These calculated values have been blurred a little, so none is exact

α-quartz SiO2 [P3221], As_Si substitution next to a vacancy on the O site by approximate HSE06 (remark: the host may rearrange around As_Si–v_O(+1)) => binding energy (positive if they attract) (Fermi level at mid-gap) 2.24 eV
sapphire (Al2O3), complex of zinc substituting for aluminum and zirconium at an aluminum site by approximate HSE06 (remark: Zn_Al–Zr_Al(-3) has rearranged away from the named sites; some electrons of Zn_Al–Zr_Al(-3) may be the host's own) => pair binding energy at total charge -3 0.28 eV
HfO2 [Pca21], C atom occupying an O site paired with N in place of one O atom by approximate HSE06 (remark: C_O–N_O(+5) may not be converged; the host may rearrange around C_O(+6); C_O(+6) may not be converged) => binding energy (positive if they attract) (C_O(+6) + N_O(-1) → C_O–N_O(+5)) 3.16 eV
beta-Si3N4, vacant silicon site beside phosphorus replacing a silicon atom by approximate HSE06 (remark: P_Si–v_Si(-5) may not be converged; P_Si–v_Si can rearrange into a lower defect; v_Si(-4) may not be converged; v_Si can rearrange into a lower defect) => stabilization energy of the pair in P_Si(-1) + v_Si(-4) → P_Si–v_Si(-5) -0.69 eV
4H-SiC [P63mc], B on Si's site next to vanadium (V, which isn't a vacancy) on Si's site by approximate HSE06 => pair binding energy (B_Si (q = -1) + vanadium_Si (q = +1) -> (B_Si–vanadium_Si) (q = 0), energy released on pairing) 0.09 eV
α-Ge, Al on Ge's site next to N on Ge's site by approximate HSE06 => binding energy of the -2 complex 0.71 eV
MgO [Fm-3m], Mg vacancy beside an Al_Mg substitution by approximate HSE06 => reaction energy gain for Al_Mg(+1) + v_Mg(-1) → Al_Mg–v_Mg(0) 0.83 eV
wurtzite GaN, complex of arsenic substituting for nitrogen and cadmium at a gallium site by approximate HSE06 (remark: As_N–Cd_Ga can rearrange into a lower defect) => neutral-state association energy 1.08 eV
diamond cubic Si [Fd-3m], substitutional Zn on the Si site and C at an interstitial site on neighbouring sites by approximate HSE06 (remark: Zn_Si–C_i(+1) can rearrange into a lower defect; Zn_Si–C_i(+1) has rearranged away from the named sites; the host may rearrange around Zn_Si–C_i(+1); Zn_Si–C_i can rearrange into a lower defect) => binding energy of the complex formed via Zn_Si(0) + C_i(+1) → Zn_Si–C_i(+1) 1.79 eV
diamond (C), first-neighbour pair formed by As occupying one C site and substitutional As on the C site by approximate HSE06 => pair binding energy for a Fermi level at mid-gap -3.15 eV
zinc-blende CdTe [F-43m], H_i defect as a nearest neighbour of one H atom in an interstitial position by approximate HSE06 => binding energy (positive if they attract) (Fermi level at mid-gap) 1.74 eV
zinc-blende GaAs, Mg on Ga's site next to Si on As's site by approximate HSE06 => binding energy of the neutral pair 0.39 eV